Predictions of a model fitted to DFT for real and hypothetical materials (not simulated directly):

compound; space group; case; method; remark; result
rhombohedral Ba2SrWO6; R-3, #148; at a temperature of 300 K; ML-DFT-r2SCAN; -; lattice thermal conductivity without isotope scattering 1.0 W m⁻¹ K⁻¹
Pb(001) on antifluorite-structured Na2O(110); -; -; ML-r2SCAN+rVV10 with HSE06 band edges; -; Schottky barrier to the conduction band 0.8 eV
orthorhombic Li3Te2; Ibam, #72; -; ML-DFT-r2SCAN; -; formation enthalpy -1.0 eV atom⁻¹
CaZnHf2O6; R3; -; ML-DFT-r2SCAN; -; Tr(κL)/3 of the isotopically pure material at 300 K (BTE, r2SCAN functional) 4 W m⁻¹ K⁻¹
GaSbO4·H2O; P-1; (010) surface; ML-RPBE; -; ΔE_O (RPBE) 3.5 eV
KGdTa2O7; Pnma; (010) surface, from the bulk band edges; ML-DFT-r2SCAN; -; ionisation energy 5.1 eV
RbGaTe2; I4/mcm; -; ML-r2SCANh; without LO-TO splitting; highest phonon wavenumber at q = 0 (without LO–TO splitting) 226 1/cm
tetragonal Cu2ZnSnSe4(100) with a face-centered cubic Pt(100) overlayer; -; -; ML-r2SCAN+rVV10 with HSE06 band edges; this method failed a lab check; Schottky barrier to the conduction band 0.3 eV
Ta2Nb4PtAl; Pmmm; (120) surface; ML-DFT-r2SCAN; -; E_vac − EF 4.1 eV
a-SiScLaOx (Si:Sc:La = 54:29:17); -; -; ML-DFT-HSE06; a learned potential made the glass; predicted band gap Eg including band-tail states 5.7 eV
aluminum containing dissolved rhenium at 750 kelvin; -; -; ML-DFT-r2SCAN; -; GB segregation free energy -0.3 eV
monoclinic Zn2I5Cl; C2, #5; (20-1)-oriented surface; ML-DFT-r2SCAN; -; surface energy σ 0.1 J m⁻²